ML-r2SCAN+rVV10 predicts that a neutral selenium vacancy ($\mathrm{V_{Se}}$) in NiSbSe (No. 31) (Se-rich) has a defect formation enthalpy ΔH$_f$ of 1.86 eV. ML-r2SCAN meta-GGA predicts that a neutral sulfur vacancy ($\mathrm{V_{S}}$) in Rb$_2$Mn$_3$S$_4$ (No. 72) (S-rich) has a defect formation enthalpy ΔH$_f$ of 4.06 eV. ML-r2SCAN meta-GGA predicts that a neutral gallium vacancy ($\mathrm{V_{Ga}}$) in WMnGaSi$_2$ (No. 59) (Ga-rich) has a defect formation enthalpy ΔH$_f$ of 1.30 eV. ML-r2SCAN meta-GGA gives a neutral carbon vacancy ($\mathrm{V_{C}}$) in Ta$_3$Ti$_8$Nb$_4$C$_9$ (No. 12) (C-rich) a defect formation enthalpy ΔH$_f$ of 2.54 eV. ML-r2SCAN+rVV10 gives a neutral aluminum vacancy ($\mathrm{V_{Al}}$) in BAlAs$_2$ (No. 122) (Al-rich) a defect formation enthalpy ΔH$_f$ of 4.14 eV. ML-r2SCAN+U gives a neutral oxygen vacancy ($\mathrm{V_{O}}$) in SrMn$_3$O$_4$ (No. 15) (O-rich) a defect formation enthalpy ΔH$_f$ of 5.01 eV. ML-r2SCAN meta-GGA gives a neutral O vacancy in RaGd2O4 (Pnma) (O-rich) a defect formation enthalpy ΔH$_f$ of 6.75 eV. ML-r2SCAN meta-GGA gives a neutral nitrogen vacancy ($\mathrm{V_{N}}$) in MnScY$_3$N$_5$ (No. 156) (N-rich) a defect formation enthalpy ΔH$_f$ of 1.70 eV. ML-r2SCAN+rVV10 gives a neutral Te vacancy in NaLi2Ca2GaAs2Te2 (P21/c) (Te-rich) a defect formation enthalpy ΔH$_f$ of 4.45 eV. ML-r2SCAN meta-GGA gives a neutral phosphorus vacancy ($\mathrm{V_{P}}$) in Sr$_2$CoPN (No. 11) (P-rich) a defect formation enthalpy ΔH$_f$ of 3.46 eV. ML-r2SCAN meta-GGA predicts that a neutral copper vacancy ($\mathrm{V_{Cu}}$) in Cu$_3$B$_2$PSe$_6$ (No. 160) (Cu-rich) has a defect formation enthalpy ΔH$_f$ of 0.10 eV. ML-r2SCAN meta-GGA predicts that a neutral nitrogen vacancy ($\mathrm{V_{N}}$) in Li$_4$Hf$_9$Mg$_6$Nb$_9$N$_{26}$ (No. 164) (N-rich) has a defect formation enthalpy ΔH$_f$ of 2.14 eV.